Estimates, from a fitted model

Columns: ML-estimated formation energy [eV/atom]; ML-estimated volume per atom [Å³ per atom]; ML-estimated highest phonon frequency [cm⁻¹]; ML-estimated bulk modulus [GPa]
Cs0.24Rb0.76SnI3 | -0.98, 43, 110, 13
InAlO3 | -2.68, 10.7, 730, 210
Sn3Ir (space group P42/mnm) | -0.30, 22, 200, 110
KSmTe2 | -1.60, 36, 150, 29
Zn3BrCl7 | -1.22, 27, 360, 14
orthorhombic K3Bi2Br9 (space group Pnma, orthorhombic) | -1.28, 36, 190, 14
N3F2 | -0.15, 14.5, 1800, 5.3
K6Hg2 | -0.07, 56, 120, 5.5
tetragonal La2Bi (space group I4/mmm, tetragonal) | -0.87, 34, 120, 52
AgBr6Cs2Lu | -1.87, 34, 200, 22
K2MgBr4 | -1.98, 32, 250, 18
Ce2Te5O13 | -1.92, 15.6, 800, 49
Rb2TiO3 | -2.65, 18.7, 800, 47
monoclinic SeMoO6 (space group C2/c, monoclinic) | -1.28, 14.0, 1100, 33
MgPdS3 | -0.79, 18.9, 420, 63
cubic ZnFe (space group Pm-3m, cubic) | -0.03, 13.0, 240, 120